Rough figures, taken from calculations and perturbed at random

At the approximate HSE06 level, Ta on Hf's site next to interstitial N in monoclinic HfO2 (P21/c) (remark: Ta_Hf–N_i can rearrange into a lower defect; N_i can rearrange into a lower defect) shows a binding energy E$_{b}$ (positive = bound) for ($\mathrm{Ta_{Hf}}$–$\mathrm{N_{i}}$)$^{+4}$ from $\mathrm{Ta_{Hf}}^{+1}$ + $\mathrm{N_{i}}^{+3}$ of -0.35 eV.

At the approximate HSE06 level, a $\mathrm{Zn_{Ga}}$-$\mathrm{Be_{Ga}}$ pair in beta-gallium oxide shows a binding energy E$_{b}$ (positive = bound) for ($\mathrm{Be_{Ga}}$–$\mathrm{Zn_{Ga}}$)$^{-2}$ from $\mathrm{Be_{Ga}}^{-1}$ + $\mathrm{Zn_{Ga}}^{-1}$ of -0.67 eV.

At the approximate HSE06 level, a $\mathrm{Sn_{Si}}$-$\mathrm{Sb_{Si}}$ pair in silicon shows a binding energy E$_{b}$ (positive = bound) for E$_{F}$ at the VBM of 0.09 eV.

According to approximate r²SCAN, Bi migration by the vacancy mechanism in SiC (P63mc) (4H, on Si's site, paired with a vacancy of Si, charge -2, unpaired electrons: 1) has an energy barrier for migration within the (0 0 1) plane of 3.26 eV.

According to approximate HSE06, F on O's site next to Mg on Zr's site in monoclinic ZrO2 (P21/c) (remark: the host may rearrange around F_O–Mg_Zr(+1)) has a trap level E$_{t}$ − E$_{v}$ (+1/-1) of 0.97 eV.

According to approximate HSE06, Al on Ga's site next to Li on Zn's site in InGaZnO4 (P2/m) (an ordered alloy) has a trap level E$_{t}$ − E$_{v}$ (0/-1) of 0.62 eV.

At the approximate HSE06 level, a $\mathrm{N_{O}}$-$\mathrm{Ge_{La}}$ pair in hexagonal lanthanum oxide (P-3m1) shows a trap level E$_{t}$ − E$_{v}$ (+2/0) of 2.56 eV.

According to approximate HSE06, a $\mathrm{H_{i}}$-$\mathrm{Mg_{B}}$ pair in boron nitride (F-43m) has a binding energy E$_{b}$ (positive = bound) for ($\mathrm{Mg_{B}}$–$\mathrm{H_{i}}$)$^{0}$ from $\mathrm{Mg_{B}}^{-1}$ + $\mathrm{H_{i}}^{+1}$ of 1.78 eV.

According to approximate HSE06, a $\mathrm{V_{O}}$-$\mathrm{Mg_{Hf}}$ pair in HZO (Pc) (an ordered alloy) has a binding energy E$_{b}$ (positive = bound) for ($\mathrm{Mg_{Hf}}$–$\mathrm{V_{O}}$)$^{-2}$ from $\mathrm{Mg_{Hf}}^{-2}$ + $\mathrm{V_{O}}^{0}$ of 0.23 eV.

At the approximate r²SCAN level, iron hopping between interstitial positions in gallium nitride (+2 charge state, unpaired electrons: 4) shows an energy barrier for migration within the (0 0 1) plane of 0.78 eV.

At the approximate r²SCAN level, iron hopping between interstitial positions in tungsten diselenide (P6$_{3}$/mmc) (bulk 2H, +1 charge state, unpaired electrons: 3) shows an energy barrier for migration within the (0 0 1) plane of 0.03 eV.

At the approximate HSE06 level, a $\mathrm{Zr_{Sc}}$-$\mathrm{N_{O}}$ pair in cubic scandium oxide shows a trap level E$_{t}$ − E$_{v}$ (+2/+1) of 1.73 eV.

At the approximate r²SCAN level, bromine hopping between interstitial positions in germanium dioxide (P4$_{2}$/mnm) (rutile, -1 charge state) shows a barrier to long-range migration in three dimensions of 1.26 eV.

According to approximate HSE06, C on Al's site next to Mg on Al's site in α-Al2O3 (R-3c) has a binding energy E$_{b}$ (positive = bound) for ($\mathrm{C_{Al}}$–$\mathrm{Mg_{Al}}$)$^{+2}$ from $\mathrm{C_{Al}}^{+2}$ + $\mathrm{Mg_{Al}}^{0}$ of 1.63 eV.

At the approximate HSE06 level, a $\mathrm{O_{i}}$-$\mathrm{Ga_{In}}$ pair in c-indium oxide shows a binding energy E$_{b}$ (positive = bound) for ($\mathrm{Ga_{In}}$–$\mathrm{O_{i}}$)$^{0}$ from $\mathrm{Ga_{In}}^{0}$ + $\mathrm{O_{i}}^{0}$ of 0.72 eV.